ML-DFT-r2SCAN predicts that a (100) slab of Ba₂ScGaO₅ in P2₁/c has an ionization potential of 5.37 eV.

ML-DFT-r2SCAN gives a (101̄0) slab of Ca₂ZnGe₂S₇ in P6₃mc an ionization potential of 5.71 eV.

ML-DFT-r2SCAN gives a (110) slab of NaVO₃ in Pbcm an ionization potential of 7.38 eV.

ML-DFT-r2SCAN predicts that a (111) slab of LuSbO₄ in P2₁2₁2 has an ionization potential of 6.74 eV.

ML-DFT-r2SCAN gives a (010) slab of SrYAgTe₃ in C2/m an ionization potential of 4.62 eV.

ML-DFT-r2SCAN predicts that the (12-1) surface of Sr8ScAl2Sb6As3 in P-1 has an ionization potential of 3.77 eV.

ML-DFT-r2SCAN predicts that a (111̄) slab of CsAgI₂ in C2/c has an ionization potential of 5.50 eV.

ML-r2SCAN+U+rVV10 gives a (201̄) slab of Ca₅MnBr₁₂ in C2/m an ionization potential of 7.03 eV.

ML-DFT-r2SCAN gives a (100) slab of Li₂CuZrO₄ in I4̄m2 an ionization potential of 4.98 eV.

ML-DFT-r2SCAN gives a (100) slab of InSn₂VO₈ in I4̄ an ionization potential of 7.72 eV.

ML-r2SCAN+rVV10 gives a (001) slab of Zr₄(O₂)F₁₀ in P1̄ an ionization potential of 4.31 eV.

ML-DFT-r2SCAN gives a (100) slab of ZnInOP in Pmc2₁ an ionization potential of 5.23 eV.

ML-DFT-r2SCAN gives a (112) slab of CeZrS₄ in I4₁/amd an ionization potential of 6.23 eV.

ML-DFT-r2SCAN predicts that a (110) slab of GaAl₂Sb₃ in Imm2 has an ionization potential of 4.98 eV.

ML-r2SCAN+rVV10 predicts that a (110) slab of Na₃NbTe₂S₂ in Fmm2 has an ionization potential of 4.88 eV.

ML-DFT-r2SCAN predicts that a (321) slab of NaCa₂ScO₄ in I4/mmm has an ionization potential of 4.28 eV.